Predictions of a model fitted to DFT for known or invented materials:

Formula	Symmetry	Functional	Bulk modulus K [GPa]
Li16Cd3HgP8	R3	ML-r²SCAN+rVV10	51.0
Fe7Cu4Ge	P-1	ML-r2SCAN	160
In3Ir2CuZnSn2	Amm2	ML-r2SCAN	118
ScAg2In7	P1	ML-r2SCAN	59